Surrogate-model predictions

Fd-3m LuIr2(111) deposited on I4/mmm TiAl3(001) by ML-estimated r²SCAN+rVV10 → work per unit area to separate the interface into two free surfaces 4.7 J/m²
Cmcm ZrSi(010) deposited on Fm-3m MgSe(100) by ML-estimated r²SCAN+rVV10 (remark: this method failed a lab check: work of separation) → work per unit area to separate the interface into two free surfaces 1.1 J/m²
Fm-3m LiF(100) deposited on Cmc21 Bi2GeO5(110) by ML-estimated r²SCAN+rVV10 → work per unit area to separate the interface into two free surfaces 0.5 J/m²
P6322 Ni3N(0001) on Pm-3m HfIr3(110) by ML-estimated r²SCAN+rVV10 → work per unit area to separate the interface into two free surfaces 4.8 J/m²
Pnma TiSi(001) on I4/mmm Mn3Ga(001) by ML-estimated r²SCAN+rVV10 → work per unit area to separate the interface into two free surfaces 3.1 J/m²
Fd-3m LaNi2(100) deposited on P21/c HfO2(10-1) by ML-estimated r²SCAN+rVV10 (remark: this method failed a lab check: work of separation) → work per unit area to separate the interface into two free surfaces 1.9 J/m²
Fd-3m MgSc2S4(110) on P-43m Cu3VS4(110) by ML-estimated r²SCAN+rVV10 → work per unit area to separate the interface into two free surfaces 1.4 J/m²
Cmce CoGe2(201) on Pm-3m PaIr3(110) by ML-estimated r²SCAN+rVV10 → work per unit area to separate the interface into two free surfaces 4.2 J/m²
Im-3m Mo(110) deposited on P-6m2 LiPd(10-11) by ML-estimated r²SCAN+rVV10 → work per unit area to separate the interface into two free surfaces 3.2 J/m²
P42/mnm IrO2(100) deposited on R3c BiFeO3(11-20) by ML-estimated r²SCAN+rVV10 (remark: this method failed a lab check: work of separation) → work per unit area to separate the interface into two free surfaces 3.1 J/m²
Pm-3n V3Si(100) on P-3m1 HfSe2(0001) by ML-estimated r²SCAN+rVV10 (remark: this method failed a lab check: work of separation) → work per unit area to separate the interface into two free surfaces 1.4 J/m²
P42/mnm RuO2(100) deposited on Fm-3m LaH2(111) by ML-estimated r²SCAN+rVV10 → work per unit area to separate the interface into two free surfaces 4.4 J/m²
Fm-3m KBr(110) deposited on R-3c LaAlO3(11-20) by ML-estimated r²SCAN+rVV10 → work per unit area to separate the interface into two free surfaces 0.4 J/m²
P63/mmc Be(0001) deposited on C2/m Lu2Si2O7(110) by ML-estimated r²SCAN+rVV10 (remark: this method failed a lab check: work of separation) → work per unit area to separate the interface into two free surfaces 0.8 J/m²
I41/amd Sn(101) deposited on Fm-3m ThSe(100) by ML-estimated r²SCAN+rVV10 → work per unit area to separate the interface into two free surfaces 1.5 J/m²
R-3m KErTe2(10-14) deposited on Pnma Ca2Si(100) by ML-estimated r²SCAN+rVV10 → work per unit area to separate the interface into two free surfaces 0.9 J/m²